Output of a DFT surrogate (not simulated directly):

When amorphous Bi–Se (25 at.% Bi and 75 at.% Se) is calculated with ML-r²SCAN (remark: a learned potential made the glass), the zero-frequency dielectric constant is 20.6.
We ran ML-r²SCAN on amorphous Si0.48Ge0.37Mg0.12Ti0.03O1.88 (remark: a learned potential made the glass) and found that its zero-frequency dielectric constant is 5.50.
When amorphous silicon aluminum lanthanum oxynitride (Al/(Si+Al+La) = 0.37, La/(Si+Al+La) = 0.07, N/(N+O) = 0.06) is calculated with ML-r²SCAN (remark: a learned potential made the glass), the zero-frequency dielectric constant is 6.87.
We ran ML-r²SCAN on amorphous Si0.49Te0.27Se0.24 (remark: a learned potential made the glass) and found that its zero-frequency dielectric constant is 9.5.
When amorphous Al0.54Y0.27Bi0.19O1.5 is calculated with ML-r²SCAN (remark: a learned potential made the glass), the zero-frequency dielectric constant is 14.5.
We ran ML-r²SCAN on amorphous As0.2Sb0.14Te0.66 (remark: a learned potential made the glass) and found that its zero-frequency dielectric constant is 35.6.
We ran ML-r²SCAN on amorphous Al49Zr25Ge13Zn13 oxide (remark: a learned potential made the glass) and found that its zero-frequency dielectric constant is 12.6.
We ran ML-r²SCAN on amorphous Zn0.44K0.34Hf0.19In0.03O1.035 (remark: a learned potential made the glass) and found that its zero-frequency dielectric constant is 11.9.